# A fitted model's guesses for known or invented materials (not calculations)

Task: estimate the ML-r²SCAN result for crystalline Ti on amorphous SiO2 (remark: a learned potential made the glass).
Answer: unrelaxed work of separation 3.62 J/m²

Task: estimate the ML-r²SCAN result for the HfLu–a-HfO2 interface (remark: a learned potential made the glass).
Answer: unrelaxed work of separation 3.94 J/m²

Task: estimate the ML-r²SCAN result for the PtIr–a-Al2O3 interface (remark: a learned potential made the glass).
Answer: unrelaxed work of separation 1.25 J/m²

Task: estimate the ML-r²SCAN result for the largely disordered RhCa–a-ZrO2 interface (remark: a learned potential made the glass).
Answer: unrelaxed work of separation 3.94 J/m²